Q: What does ML-DFT-r2SCAN give for Ga2AsP(110) covered by IrO2?
A: The interfacial energy per unit area (γ_int) is -2.35 J/m^2.

Q: What does ML-DFT-r2SCAN give for AlGaN2(10-10) covered by Pd2As?
A: The interfacial energy per unit area (γ_int) is 1.82 J/m^2.

Q: What does ML-DFT-r2SCAN give for IrO2 on Si(110)?
A: The interfacial energy per unit area (γ_int) is -6.07 J/m^2.

Q: What does ML-DFT-r2SCAN give for SiGe(001) covered by Ta?
A: The interfacial energy per unit area (γ_int) is 0.32 J/m^2.

Q: What does ML-DFT-r2SCAN give for NbIr on GaSb(001)?
A: The interfacial energy per unit area (γ_int) is 0.92 J/m^2.

Task: estimate the ML-DFT-r2SCAN result for Ge(001) covered by FeCo2Ga.
Answer: interfacial energy per unit area (γ_int) 1.95 J/m^2

Task: estimate the ML-DFT-r2SCAN result for β-Ga2O3(100) covered by V2AlC.
Answer: interfacial energy per unit area (γ_int) -1.01 J/m^2

Q: What does ML-DFT-r2SCAN give for Cd2SeTe(001) covered by Pt2Sn3?
A: The interfacial energy per unit area (γ_int) is 0.68 J/m^2.

Task: estimate the ML-DFT-r2SCAN result for GaN(0001) covered by ZrSi2.
Answer: interfacial energy per unit area (γ_int) 0.62 J/m^2

Q: What does ML-DFT-r2SCAN give for c-BN(110) covered by Pd?
A: The interfacial energy per unit area (γ_int) is 3.54 J/m^2.

Task: estimate the ML-DFT-r2SCAN result for SiGe(110) covered by Zr3Au.
Answer: interfacial energy per unit area (γ_int) -0.52 J/m^2

Q: What does ML-DFT-r2SCAN give for AlGaN2(000-1) covered by K?
A: The interfacial energy per unit area (γ_int) is 1.85 J/m^2.